a RhSn2/diamond (111) Schottky contact was studied in ML-r2SCAN, where its interface energy equals 3.82 J/m².
the ZrO2 (100) [Pca21]/MoO3 (100) [Pnma] interface was studied in ML-r²SCAN+rVV10 with HSE06 band edges, where its valence band step from MoO3 to ZrO2 equals 1.55 eV.
Within ML-r²SCAN+rVV10, CuPd (110) bonded to TaSi2 (10−11) (remark: this method failed a lab check) is found to have a work of separation (WoS) of 3.74 J/m².
Within ML-r²SCAN with HSE06 band edges, Nb3Os on GaN(0001) (remark: this method failed a lab check) is found to have a barrier height Φ_Bn of 0.66 eV.
Within ML-r2SCAN, Ca3Mg3Pd4 [Amm2] is found to have a predicted E_g of 0.00 eV.
amorphous S41B32P27 oxide was studied in ML-r²SCAN with HSE06's shift (remark: a learned potential made the glass; this method failed a lab check), where its predicted Tauc band gap equals 7.00 eV.
Within ML-r2SCAN, amorphous Bi42Ta37Ti21 oxide (remark: a learned potential made the glass) is found to have a DC dielectric constant of 26.3.
N8S16CuP7F48 [Cmmm] was studied in ML-HSE06+D3, where its formation energy per atom equals -1.74 eV atom⁻¹.